Compound	Theory	Remark	n-type SBH [eV]
bcc Nb(110)/cubic CuI(100)	ML-r²SCAN+rVV10 with HSE06 band edges	this method failed a lab check	1.70